Machine-learning estimates, not calculations

## P-3m1 ZrTe2(0001) on Pm-3m ThRh3(100)
ML-r²SCAN+rVV10 results
work of separation: 2.05 J/m²

## NbSi2(0001) on an In(101) substrate
ML-r²SCAN+rVV10 results
work of separation: 1.84 J/m²